{"compound": "a-TiSiTaYOx (Ti:Si:Ta:Y = 40:30:23:7)", "method": "an ML model of a learned potential", "density (d) [g/cm³]": 4.4}
{"compound": "RhSb2O6", "space_group": "Pmmm", "method": "ML-HSE06", "estimated band gap [eV]": 0.0}